Properties predicted by machine learning for materials that may not exist (not calculations).

At the ML-DFT (r2SCAN) level, the lanthanum zinc oxide LaZnO₂ (P2₁/m) shows a volume of 16.2 Å^3/atom. According to ML-DFT (r2SCAN), the cadmium niobium oxide CdNb₄O₁₀ (P1) has a mean sound speed of 3.89 km s⁻¹. According to ML-r2SCAN + spin-orbit coupling, the rubidium calcium cadmium phosphide Rb₂CaCdP₂ (Ibam) has a spin-splitting coefficient α_CB of 0.0000 eV Å. At the ML-r2SCAN+rVV10 shifted to the HSE06 gap level, C₁₈H₁₄ClP (P1̄) shows an energy at which direct absorption first reaches 10 per micrometre of 4.22 eV. According to ML-r2SCAN shifted to the HSE06 gap, InSc₂Li₃Si₃O₁₂ (Cc) has a 589 nm refractive index of 1.75. According to ML-r2SCAN+U shifted to the HSE06 gap, CoGeF₄ (C2) has a Δn(589 nm) of 0.069. At the ML-r2SCAN+rVV10 shifted to the HSE06 gap level, the magnesium chromium oxide MgCrO₄ (Cmcm) shows a 589 nm refractive index of 2.17. At the ML-DFT (r2SCAN) level, ZrNb₂Co₉ intermetallic (R3̄m) shows an atomisation energy per atom including spin-orbit effects of 5.05 eV atom⁻¹. According to ML-DFT (r2SCAN), YAg₂Sn₂ intermetallic (P4/nmm) has a universal elastic anisotropy index of 0.59. At the ML-DFT (r2SCAN) level, ZrRb₂Ge₂O₇ (C2/c) shows a maximum ω_LO(Γ) of 907 cm^-1. At the ML-r2SCAN+rVV10 level, ordered Ra₂PI₀.₅Cl₀.₅ (Pmc2₁) shows a SOC-corrected formation energy of -1.67 eV atom⁻¹. According to ML-r2SCAN+rVV10, Pm3̄m BaNbO₃(100) on top of I4/mcm CuAl₂(101), coincidence cell 2 has a ΔΦ (BaNbO₃ relative to CuAl₂) of -2.22 eV. According to ML-r2SCAN+U shifted to the HSE06 gap, SnMnGeO₅ (C2/c) has a Δn(λ → ∞) of 0.033. At the ML-r2SCAN+rVV10 level, P6̄m2 WN(101̄0) on top of Pm3̄n Mo₃Ga(110) shows a ΔΦ (WN relative to Mo₃Ga) of 1.17 eV. According to ML-r2SCAN + spin-orbit coupling, S₁₄H₁₅NO₅ (P1) has a hole-band spin splitting of 0.04 meV. At the ML-DFT (r2SCAN) level, Sr₃La₄Ag₅Ge₄Pd₂Au (P3m1) shows an elastic stiffness constant C11 of 112 GPa. At the ML-DFT (r2SCAN) level, TiK₂Ge₆O₁₅ (P2₁) shows an electron effective mass for density of states calculations of 3.0 m₀. At the ML-DFT (r2SCAN) level, LiZnCO₃F (P6̄c2) shows a largest phonon frequency in the Brillouin zone of 1598 cm^-1. At the ML-DFT (r2SCAN) level, La6Pd5Ga (Cmmm) shows an elastic stiffness constant C66 of 14.4 GPa. According to ML-DFT (r2SCAN), Li₅Mg₄Ga intermetallic (P4/mmm) has an interband contribution to ε_2 at 5 eV of 1.46. According to ML-DFT (r2SCAN), the silver niobium sulfide AgNbS₃ (Cmcm) has a longitudinal sound velocity of 5.21 km s⁻¹. According to ML-DFT (r2SCAN), ScRh₅Zn₄ intermetallic (R3̄) has a minimum unscreened plasma frequency of 4.84 eV. According to ML-DFT (r2SCAN), Au₃Ru₆Pd₂Mg₉Li₄ (P4/mmm) has a reflectance at a wavelength of 450 nm of 51.0 %. According to ML-r2SCAN+U, the calcium osmium oxide Ca₃Os₂O₇ (I4/mmm) has a reflectance at a wavelength of 650 nm of 15.5 %. According to ML-DFT (r2SCAN), a neutral Sr vacancy in Sr3Ga2N4 (Pnna) (Sr-rich) has a change in net magnetic moment of 1.28 Bohr magnetons. According to ML-r2SCAN+rVV10 and r2SCAN, CdCu₂SiTe₂B₂ (Fmm2) has a strongest IR peak position of 666 cm^-1. At the ML-r2SCAN shifted to the HSE06 gap level, ordered HfGe₀.₃₇₅Si₀.₆₂₅O₄ (P4̄) shows a refractive index n in the crystallographic c direction at λ = 589 nm of 1.95. At the ML-DFT (r2SCAN) level, LaAu₂ intermetallic (P6/mmm) shows a reflectance at a wavelength of 633 nm of 63.2 %. According to ML-DFT (r2SCAN), ordered MgTe₀.₅S₀.₅ (I4̄2d) has an elastic stiffness constant C33 of 59 GPa. According to ML-DFT (r2SCAN), Bi2ZnGeO6 (P-1) has an electron polaron binding energy of 117 meV. At the ML-DFT (r2SCAN) level, CaRhSn (P4/nmm) shows a reflectance at a wavelength of 450 nm of 42.7 %. According to ML-r2SCAN+U+rVV10, the cadmium indium chloride Cd₃In₂Cl₈ (C2/m) has a phonon band centre of 124 cm^-1.